Machine-learning estimates, not calculations

According to ML-predicted r2SCAN+rVV10, tetragonal Cr5B3(101) on tetragonal copper gallium sulfide (101) (remark: this method failed a lab check: work of separation) has a work of separation of 2.98 J/m².
At the ML-predicted r2SCAN+rVV10 level, bcc chromium(110) on tetragonal Cu2HgSiTe4(110) (remark: this method failed a lab check: work of separation) shows a work of separation of 2.13 J/m².
At the ML-predicted r2SCAN+rVV10 level, rhombohedral LiPb(11-20) on cubic iron(110) shows a work of separation of 2.13 J/m².
At the ML-predicted r2SCAN+rVV10 level, hexagonal ruthenium(10-11) on orthorhombic nickel monosilicide (111) shows a work of separation of 4.97 J/m².
At the ML-predicted r2SCAN+rVV10 level, fcc copper(110) on wurtzite-derived Zn2PN3(100) (remark: this method failed a lab check: work of separation) shows a work of separation of 1.69 J/m².
According to ML-predicted r2SCAN+rVV10, P63/mmc Lu(0001) on F-43m BeS(110) (remark: this method failed a lab check: work of separation) has a work of separation of 1.56 J/m².
At the ML-predicted r2SCAN+rVV10 level, R-3m KLaO2(10-14) on F-43m BeS(110) shows a work of separation of 0.77 J/m².
According to ML-predicted r2SCAN+rVV10, R-3 ZnPdF6(01-12) on I4/mmm Ba2ZnN2(110) has a work of separation of 2.37 J/m².
At the ML-predicted r2SCAN+rVV10 level, face-centered cubic aluminum(111) on orthorhombic Ba2ZnBi2(011) (remark: this method failed a lab check: work of separation) shows a work of separation of 0.96 J/m².
At the ML-predicted r2SCAN+rVV10 level, rhenium(0001)/Mo-ended molybdenum diboride (0001) (rhombohedral molybdenum diboride structure) (remark: this method has passed no lab check, and failed one on pairs that react) shows a work of separation of 5.22 J/m².
According to ML-predicted r2SCAN+rVV10, hexagonal molybdenum phosphide (10-10) on cubic zirconium nitride (100) has a work of separation of 2.98 J/m².
According to ML-predicted r2SCAN+rVV10, tetragonal barium orthostannate (001) on cubic strontium fluoride (111) has a work of separation of 0.34 J/m².
At the ML-predicted r2SCAN+rVV10 level, cubic Ni3Ge(111) on cubic LuRh2(111) shows a work of separation of 4.12 J/m².
At the ML-predicted r2SCAN+rVV10 level, cubic niobium monoxide (110) on orthorhombic rhodium(III) sulfide (010) (remark: this method failed a lab check: work of separation) shows a work of separation of 3.26 J/m².
At the ML-predicted r2SCAN+rVV10 level, beryllium(0001)/gallium oxide (0001) (corundum structure) (remark: this method failed a lab check: a work of adhesion's change between two substrates) shows a work of separation of 1.61 J/m².
At the ML-predicted r2SCAN+rVV10 level, cubic cobalt disilicide (111) on rock-salt niobium nitride (100) shows a work of separation of 2.29 J/m².
According to ML-predicted r2SCAN+rVV10, orthorhombic platinum monogermanide (001) on bixbyite-type praseodymium(III) oxide (100) (remark: this method failed a lab check: work of separation) has a work of separation of 1.27 J/m².
At the ML-predicted r2SCAN+rVV10 level, cubic PtAl(100) on hexagonal tantalum disulfide (0001) shows a work of separation of 1.17 J/m².
At the ML-predicted r2SCAN+rVV10 level, rhombohedral Bi4Se3(0001) on tetragonal tetrapalladium sulfide (110) shows a work of separation of 2.02 J/m².
According to ML-predicted r2SCAN+rVV10, tetragonal pentaniobium trisilicide (110) on rhombohedral alumina(01-12) (remark: this method failed a lab check: work of separation) has a work of separation of 2.35 J/m².
According to ML-predicted r2SCAN+rVV10, Fm-3m Ac(111) on Pbam Ti9Se2(100) has a work of separation of 2.35 J/m².
According to ML-predicted r2SCAN+rVV10, Cmcm HfSi2(010) on Pm-3m NdZn(111) has a work of separation of 2.97 J/m².
At the ML-predicted r2SCAN+rVV10 level, orthorhombic YCuS2(001) on trigonal praseodymium oxysulfide (0001) shows a work of separation of 0.59 J/m².
At the ML-predicted r2SCAN+rVV10 level, tetragonal tantalum tetratelluride (100) on FeB-type zirconium monogermanide (001) shows a work of separation of 0.89 J/m².